K4GaSc2Si3O12Br (Cc, #9); ML-r2SCAN; isotropic average of the lattice thermal conductivity tensor at 300 K without isotopic disorder (phonon Boltzmann equation, r2SCAN meta-GGA) 1.58 W m-1 K-1
NaS3 (P21/c), at 300 K; ML-r²SCAN+rVV10; lattice thermal conductivity without isotope scattering 0.72 W m-1 K-1